Output of a DFT surrogate for real and hypothetical materials

TiTc(111) (Pm-3m)/WSe2(0001) (P63/mmc) was studied in ML-r²SCAN+rVV10 (remark: this method failed a lab check), where its work of separation W_sep equals 1.37 J m⁻².

WSe2(0001) (P63/mmc)/CuAlTe2(001) (I-42d) was studied in ML-r²SCAN+rVV10 (remark: this method failed a lab check), where its work of separation W_sep equals 0.16 J m⁻².

Fm-3m Co2FeSi(110) on Fm-3m TaAs(100) was studied in ML-r²SCAN+rVV10 (remark: this method failed a lab check), where its work of separation W_sep equals 2.60 J m⁻².

W(100) (Im-3m)/BiVO4(010) (Pbcn) was studied in ML-r²SCAN+rVV10 (remark: this method failed a lab check), where its work of separation W_sep equals 2.66 J m⁻².

Within ML-r²SCAN+rVV10, P4132 Nb3Al2C(100) on Fm-3m KF(100) (remark: this method failed a lab check) is found to have a work of separation W_sep of 0.79 J m⁻².

NiO(100) (Fm-3m)/MgSe(100) (Fm-3m) was studied in ML-r²SCAN+rVV10 (remark: this method failed a lab check), where its work of separation W_sep equals 0.85 J m⁻².

Within ML-r²SCAN+rVV10, BaWO4(101) (I41/a)/MoTe2(0001) (P63/mmc), coincidence cell 2 (remark: this method failed a lab check) is found to have a work of separation W_sep of 0.28 J m⁻².

Pnma YCuS2(001) on R-3m PdCoO2(01-12) was studied in ML-r²SCAN+rVV10 (remark: this method failed a lab check), where its work of separation W_sep equals 0.94 J m⁻².

Pd3Sn(100) (Pm-3m)/GaAs(100) (F-43m), coincidence cell 2 was studied in ML-r²SCAN+rVV10 (remark: this method failed a lab check), where its work of separation W_sep equals 2.93 J m⁻².

Within ML-r²SCAN+rVV10, BaO(100) (Fm-3m)/La(0001) (P63/mmc) (remark: this method failed a lab check) is found to have a work of separation W_sep of 1.14 J m⁻².

Pm-3m Sc3InN(100) on R32 Ni3S2(01-12), fit 4 was studied in ML-r²SCAN+rVV10 (remark: this method failed a lab check), where its work of separation W_sep equals 3.12 J m⁻².

GdTaO4(001) (P2/c)/KAuO2(001) (Pmmm) was studied in ML-r²SCAN+rVV10 (remark: this method failed a lab check), where its work of separation W_sep equals 0.25 J m⁻².

Fm-3m Pd(110) on Pm-3m SrTiO3(110), fit 3 was studied in ML-r²SCAN+rVV10 (remark: this method failed a lab check), where its work of separation W_sep equals 1.43 J m⁻².

Fm-3m ZrN(100) on Fm-3m CdF2(111), fit 2 was studied in ML-r²SCAN+rVV10 (remark: this method failed a lab check), where its work of separation W_sep equals 1.73 J m⁻².

Within ML-r²SCAN+rVV10, Ba2NF(10-14) (R-3m)/CuGaS2(110) (I-42d) (remark: this method failed a lab check) is found to have a work of separation W_sep of 1.10 J m⁻².

Within ML-r²SCAN+rVV10, Pmmn Ag3Sn(001) on P6/mmm TaB2(10-12) (remark: this method failed a lab check) is found to have a work of separation W_sep of 2.55 J m⁻².

Nb2Se(001) (C2/m)/Pd3S(001) (Cmcm) was studied in ML-r²SCAN+rVV10 (remark: this method failed a lab check), where its work of separation W_sep equals 1.98 J m⁻².

Within ML-r²SCAN+rVV10, CrB4(100) (Pnnm)/Hf5Al3N(10-10) (P63/mcm) (remark: this method failed a lab check) is found to have a work of separation W_sep of 4.56 J m⁻².

Ag2ZnSnS4(103) (I-42m)/Si2CN4(100) (Aea2) was studied in ML-r²SCAN+rVV10 (remark: this method failed a lab check), where its work of separation W_sep equals 0.96 J m⁻².

Within ML-r²SCAN+rVV10, ZnF2(100) (P42/mnm)/ZnSe(110) (F-43m) (remark: this method failed a lab check) is found to have a work of separation W_sep of 0.58 J m⁻².

P63/mcm Ti5Si3(10-11) on P21/c La2SiO5(10-1) was studied in ML-r²SCAN+rVV10 (remark: this method failed a lab check), where its work of separation W_sep equals 1.70 J m⁻².

Within ML-r²SCAN+rVV10, CuInSe2(101) (I-42d)/BaSe3(001) (P-421m) (remark: this method failed a lab check) is found to have a work of separation W_sep of 0.57 J m⁻².

Within ML-r²SCAN+rVV10, ScAl3N4(010) (Cm) [wurtzite (11-20)]/Cu(100) (Fm-3m), coincidence cell 4 (remark: this method failed a lab check) is found to have a work of separation W_sep of 1.93 J m⁻².

Al(110) (Fm-3m)/SnF3(100) (Fm-3m) was studied in ML-r²SCAN+rVV10 (remark: this method failed a lab check), where its work of separation W_sep equals 0.70 J m⁻².